Surrogate-model predictions

[ML-HSE06] monoclinic HfO2 (space group P21/c), tungsten substituting for hafnium beside a Te_O substitution (remark: shallow levels aren't counted): transition level for +4/+2 relative to the VBM = 1.37 eV